# Predictions of a model fitted to DFT for real and hypothetical materials

Y3Li2B4 (P-3m1); ML-r2SCAN; reflectance at the dip minimum 32.7 %